Approximate values from a learned model for real and hypothetical materials (not first-principles results):

V(110)/1L-SnO junction; ML-r2SCAN+rVV10 with HSE06 band edges (remark: this method failed a lab check); electron barrier: 1.7 eV